Machine-learning estimates.

We ran ML-r²SCAN+rVV10 with HSE06 band edges on F on Te's site in Ga2TeSe2 [I41md] (remark: further charges may be stable) and found that its donor level (+/0) above Ev is 1.11 eV.
When Zr_Cs in Cs3AgAu2SeO2 [P4_2/m, #84] is calculated with ML-r²SCAN with HSE06 band edges (remark: further charges may be stable), the donor level (+/0) above Ev is 1.91 eV.
When Te_Bi in Bi6SeO12 [R-3, #148] is calculated with ML-hybrid DFT (HSE06) (remark: further charges may be stable), the donor level (+/0) above Ev is 2.35 eV.
We ran ML-hybrid DFT (HSE06) on Ba on Ca's site in Ba2CaMoO6 [I4/m] (remark: further charges may be stable) and found that its donor level (+/0) above Ev is 1.07 eV.
When V_S in ordered Sc3Bi3CSe0.5S6.5 [R3m, #160] is calculated with ML-hybrid DFT (HSE06) (remark: further charges may be stable), the donor level (+/0) above Ev is 1.14 eV.
When Ho_Ba in Li3BaHoO4 [P-42m, #111] is calculated with ML-r²SCAN with HSE06 band edges (remark: further charges may be stable; 4f levels left out), the donor level (+/0) above Ev is 4.50 eV.
We ran ML-r²SCAN+rVV10 with HSE06 band edges on Cd_i in Cd3BeTe4 [I-42m, #121] (remark: further charges may be stable) and found that its donor level (+/0) above Ev is 1.37 eV.
When Se_As in MgSnAsP [I2_12_12_1, #24] is calculated with ML-hybrid DFT (HSE06) (remark: further charges may be stable), the donor level (+/0) above Ev is 1.48 eV.
When Pd_N in MgB9N [R-3m, #166] is calculated with ML-hybrid DFT (HSE06) (remark: further charges may be stable), the donor level (+/0) above Ev is 0.92 eV.
We ran ML-hybrid DFT (HSE06) on Li_i in HfO2 [P2_1/c, #14] (remark: further charges may be stable) and found that its donor level (+/0) above Ev is 5.37 eV.
We ran ML-r²SCAN with HSE06 band edges on Ta_In in double perovskite Ba2InTaO6 (remark: further charges may be stable) and found that its donor level (+/0) above Ev is 4.75 eV.
When F_i in YF3 [P6_3/m, #176] is calculated with ML-r²SCAN with HSE06 band edges (remark: further charges may be stable), the donor level (+/0) above Ev is 1.35 eV.
We ran ML-r²SCAN with HSE06 band edges on Ga_i in SrGa2P2 [R-3m, #166] (remark: further charges may be stable) and found that its donor level (+/0) above Ev is 0.44 eV.
We ran ML-r²SCAN with HSE06 band edges on a vanadium atom occupying a Rh lattice site in ZnRh2Se4 [Fd-3m, #227] (remark: further charges may be stable) and found that its donor level (+/0) above Ev is 0.37 eV.
When Nb on Ti's site in CaTi2O5 [Pbam] is calculated with ML-r²SCAN with HSE06 band edges (remark: further charges may be stable), the donor level (+/0) above Ev is 3.80 eV.
When Cl on O's site in Li4TaNb3O12 [R3] is calculated with ML-r²SCAN with HSE06 band edges (remark: further charges may be stable), the donor level (+/0) above Ev is 4.32 eV.
When Cr_Sn in SrHfSnS5 [P2_12_12_1, #19] is calculated with ML-hybrid DFT (HSE06) (remark: further charges may be stable), the donor level (+/0) above Ev is 0.17 eV.
We ran ML-DD-RSH-CAM on F_Se in Mg2ZnSe2S [Cmc2_1, #36] (remark: further charges may be stable) and found that its donor level (+/0) above Ev is 3.47 eV.
We ran ML-r²SCAN with HSE06 band edges on F_O in Ge(SeO3)2 [Pa-3, #205] (remark: further charges may be stable) and found that its donor level (+/0) above Ev is 2.72 eV.
We ran ML-hybrid DFT (HSE06) on In on Cd's site in CdZn3Se4 [P-4m2] (remark: further charges may be stable) and found that its donor level (+/0) above Ev is 2.10 eV.
We ran ML-r²SCAN with HSE06 band edges on V_As in Ba2NbAs3 [C2/c, #15] (remark: further charges may be stable) and found that its donor level (+/0) above Ev is 0.98 eV.
We ran ML-hybrid DFT (HSE06) on a Eu dopant on a Sc site in Au3 O6 Sc1 [P-1, No. 2] (remark: further charges may be stable) and found that its donor level (+/0) above Ev is 0.20 eV.
We ran ML-hybrid DFT (HSE06) on N_i in InAl2N3 [Cm, #8] (remark: further charges may be stable) and found that its donor level (+/0) above Ev is 1.86 eV.
We ran ML-r²SCAN+rVV10 with HSE06 band edges on H_i in Na2Ni3S4 [P6_3/mmc, #194] (remark: further charges may be stable) and found that its donor level (+/0) above Ev is 0.95 eV.
We ran ML-hybrid DFT (HSE06) on Hg_S in Hg3BeS4 [I-42m, #121] (remark: further charges may be stable) and found that its donor level (+/0) above Ev is 1.39 eV.
When Rb_Nb in Rb2NbVS4 [P-6m2, #187] is calculated with ML-hybrid DFT (HSE06) (remark: further charges may be stable), the donor level (+/0) above Ev is 0.27 eV.
When interstitial H in AgLiO2 [I-42d] is calculated with ML-DD-RSH-CAM (remark: further charges may be stable), the donor level (+/0) above Ev is 2.15 eV.
When V_O in BaSO4 [P2_1/c, #14] is calculated with ML-hybrid DFT (HSE06) (remark: further charges may be stable), the donor level (+/0) above Ev is 2.02 eV.
We ran ML-r²SCAN with HSE06 band edges on Bi on Si's site in BaSi7P10 [P1] (remark: further charges may be stable) and found that its donor level (+/0) above Ev is 0.87 eV.
We ran ML-r²SCAN with HSE06 band edges on Ni_Cu in kiddcreekite (Cu6SnWS8) (remark: further charges may be stable) and found that its donor level (+/0) above Ev is 0.52 eV.
When V_N in Li3W2N5 [I4_1, #80] is calculated with ML-DD-RSH-CAM (remark: further charges may be stable), the donor level (+/0) above Ev is 2.82 eV.
When Mg on Cu's site in Cu2CdGeSe4 [I-42m] is calculated with ML-hybrid DFT (HSE06) (remark: further charges may be stable), the donor level (+/0) above Ev is 0.85 eV.